ML estimates for materials that may not exist (not simulated directly)

ML-r2SCAN run on Cs2Ac2Hf3O10 (space group I4/mmm) finished: electron effective mass in the ab plane = 0.42 m₀
ML-r2SCAN run on Sr2MgTi3O9 (space group P4/mmm) finished: electron effective mass in the ab plane = 0.61 m₀
ML-r2SCAN run on Hg3ZrNb4O15 (space group P4bm) finished: electron effective mass in the ab plane = 0.56 m₀
ML-r2SCAN+rVV10 run on CsBiTeS (space group R3m) finished: electron effective mass in the ab plane = 0.169 m₀